Task: estimate the ML-r2SCAN result for Ni2TmGa (space group C2).
Answer: resistivity ρ at 300 K 43.3 μΩ cm

Task: estimate the ML-PBEsol result for K8TlTe (space group P3m1, No. 156).
Answer: resistivity ρ at 300 K 14.7 μΩ cm

Task: estimate the ML-PBEsol result for Ti3Nb3Ge2 (space group R32, No. 155).
Answer: resistivity ρ at 300 K 115 μΩ cm

Task: estimate the ML-r2SCAN result for Sc10SnGeSe8 (space group I4/mmm, No. 139).
Answer: resistivity ρ at 300 K 32.8 μΩ cm

Task: estimate the ML-r2SCAN result for Ti5IrZn4 (space group P4/mmm, No. 123).
Answer: resistivity ρ at 300 K 54 μΩ cm

Q: What does ML-r2SCAN give for La3MgN (space group Pm-3m, No. 221)?
A: The resistivity ρ at 300 K is 73 μΩ cm.

Q: What does ML-r2SCAN give for Co3Ge2 (space group P4/mbm, No. 127)?
A: The resistivity ρ at 300 K is 39.4 μΩ cm.

Q: What does ML-r2SCAN give for Y2Ru3RhSi4 (space group P-4m2, No. 115)?
A: The resistivity ρ at 300 K is 17.2 μΩ cm.